Surrogate-model predictions for real and hypothetical materials.

We ran ML-r2SCAN on LiBaCoSb [F-43m] and found that its effective mass (holes) is 1.33 m0.
We ran ML-r2SCAN on Ba3Ho2Cu2PdO10 [C2/m] and found that its effective mass (holes) is 7.4 m0.
We ran ML-r2SCAN on CsAcTa2O7 [P4/mmm] and found that its effective mass (holes) is 2.87 m0.
When CrGeSbO6 [P-31c] is calculated with ML-r2SCAN+U, the effective mass (holes) is 5.9 m0.
When SrBi9Cr5Ti5O30 [P1] is calculated with ML-r2SCAN+U, the effective mass (holes) is 8.2 m0.
When BaMn2Sb2 [I4/mmm] is calculated with ML-r2SCAN+rVV10, without spin-orbit coupling, averaged at 300 K, over all directions, the average effective mass of holes is 0.60 m0.
When MgBe7Te8 [F-43m] is calculated with ML-r2SCAN+rVV10, the effective mass (holes) is 0.51 m0.
We ran ML-r2SCAN on InTa3N6 [Ia-3] and found that its effective mass (holes) is 0.89 m0.
We ran ML-r2SCAN+rVV10 on Ga8AgAuSe14 [C2] and found that its effective mass (holes) is 1.71 m0.
We ran ML-r2SCAN on TlMnNpS3 [Cmcm] and found that its effective mass (holes) is 3.5 m0.
We ran ML-r2SCAN+U+rVV10 on Li7Ni2Mo2SeO7 [Pm] and found that its effective mass (holes) is 2.24 m0.
When NdCl2Br [C2/m] is calculated with ML-r2SCAN+rVV10, the effective mass (holes) is 1.98 m0.